Surrogate-model predictions

* Fm-3m Pb(111) on Imm2 Cu2GeTe3(101): ML-r²SCAN+rVV10 interfacial work of separation 0.8 J m-2
* Zr5Te4(110)/NbIr(101): ML-r²SCAN+rVV10 interfacial work of separation 2 J m-2
* TiO(201)/PtCoO2(01-12): ML-r²SCAN+rVV10 interfacial work of separation 3 J m-2
* YZn(100)/ZnGeAs2(100): ML-r²SCAN+rVV10 (remark: this method failed a lab check: work of separation) interfacial work of separation 2.6 J m-2
* BeSiN2(010)/InSe(0001) [P6_3/mmc]: ML-r²SCAN+rVV10 interfacial work of separation 0.4 J m-2
* VTc(110)/LaNi2(100): ML-r²SCAN+rVV10 interfacial work of separation 3.6 J m-2
* Ni3B(010)/Pt2B(0001): ML-r²SCAN+rVV10 interfacial work of separation 4.4 J m-2
* Ni2B(110)/CaMg2Bi2(0001): ML-r²SCAN+rVV10 (remark: this method failed a lab check: work of separation) interfacial work of separation 2.6 J m-2
* HfGe2(010)/LaCu2(10-10): ML-r²SCAN+rVV10 interfacial work of separation 2.9 J m-2
* Fm-3m Cu(111) on P21/c Pt5Se4(001): ML-r²SCAN+rVV10 interfacial work of separation 1.9 J m-2
* IrO2(100)/TiB2(10-12): ML-r²SCAN+rVV10 interfacial work of separation 4.3 J m-2
* TiRe(111)/Ir3Si4(100): ML-r²SCAN+rVV10 interfacial work of separation 5.2 J m-2